Learned estimates of DFT results for possibly hypothetical materials (not simulated directly):

When Hg9Na4K2Cl24 (space group P-1) is calculated with ML-HSE06, the electronic permittivity is 3.14.
We ran ML-r2SCAN on MoW3Pt2Zn2S16 (space group Cmm2) and found that its electronic permittivity by r2SCAN is 5.46.
When Ti6Li2O13 (space group C2/m) is calculated with ML-r2SCANh, the electronic permittivity is 4.45.
When YbCs3Br6 (space group P4_2/m) is calculated with ML-HSE06, the electronic permittivity is 2.84.
When Ti3Sr2O8 (space group C2/m) is calculated with ML-r2SCAN, the electronic permittivity is 4.41.
We ran ML-HSE06, on the structure from r2SCAN+U on CeV3B4O12 (space group P-1) and found that its electronic permittivity is 3.87.
When SnK2Cl2F4 (space group P-1) is calculated with ML-r2SCAN, the electronic permittivity is 2.21.
We ran ML-HSE06 on VZnAs2O7 (space group P2_1/c) and found that its electronic permittivity is 3.62.
We ran ML-r2SCAN on Zn2CdCaS4 (space group I-42m) and found that its electronic permittivity by r2SCAN is 4.98.
When β-NaFeO2-type InLiS2 is calculated with ML-r2SCAN, the electronic permittivity by r2SCAN is 4.56.
When Ta2VIn3C3O18 (space group P1) is calculated with ML-r2SCAN, the electronic permittivity by r2SCAN is 3.92.
We ran ML-r2SCAN+U and HSE06 on CrKAs2O7 (space group P-1) and found that its electronic permittivity is 3.06.
We ran ML-r2SCAN and HSE06 on CoMoO4Cl (space group C2/m) and found that its electronic permittivity is 3.88.
We ran ML-r2SCAN on ScCa3Sr8ClO12 (space group R-3) and found that its electronic permittivity is 3.48.
When Sr4GeSe5 (space group R-3m) is calculated with ML-r2SCAN, the electronic permittivity by r2SCAN is 6.06.
When MnAs2S4 (space group Pnma) is calculated with ML-r2SCAN and PBEsol+U, the electronic permittivity is 9.1.
When Y2TeS2 (space group P-3m1) is calculated with ML-r2SCAN and r2SCAN+rVV10, the electronic permittivity is 6.79.
When CaSb2S4 (space group Pnma) is calculated with ML-r2SCAN, the electronic permittivity is 8.5.
When La4Sr3Ba3O12 (space group P2_12_12_1) is calculated with ML-r2SCANh, the electronic permittivity is 3.81.
When Zr14Hf7BN29 (space group P6_3/mmc) is calculated with ML-HSE06, the electronic permittivity is 8.2.
We ran ML-r2SCAN and HSE06 on Cs2AgClF8 (space group Immm) and found that its electronic permittivity is 2.40.
We ran ML-r2SCAN and r2SCAN+rVV10 on Ag2BAsS4 (space group Pmn21) and found that its electronic permittivity is 8.3.
When NbKTeO6 (space group P4_1) is calculated with ML-r2SCAN, the electronic permittivity by r2SCAN is 4.00.
When LiRbN2H4S2O6 (space group P-1) is calculated with ML-r2SCAN, the electronic permittivity is 2.27.
We ran ML-r2SCAN on LuNbO4 (space group I41md) and found that its electronic permittivity is 4.98.
We ran ML-HSEsol on InAsSe4 (space group I-4) and found that its electronic permittivity is 6.74.
We ran ML-r2SCAN+U and HSE06 on CuAlPO5 (space group P-1) and found that its electronic permittivity is 3.02.
We ran ML-r2SCAN on BeCuAgGeS4 (space group I-4) and found that its electronic permittivity by r2SCAN is 7.15.
We ran ML-HSE06, on the structure from r2SCAN on SrV3NSe4 (space group C2/m) and found that its electronic permittivity in HSE06 is 9.9.
We ran ML-HSE06, on the structure from r2SCAN on U3PbRb2O12 (space group R-3m) and found that its electronic permittivity in HSE06 is 3.84.
We ran ML-HSEsol on TaInTl2S5 (space group P-1) and found that its electronic permittivity is 8.02.
When Ca3GeO5 (space group I4_1/acd) is calculated with ML-r2SCAN, the electronic permittivity by r2SCAN is 3.33.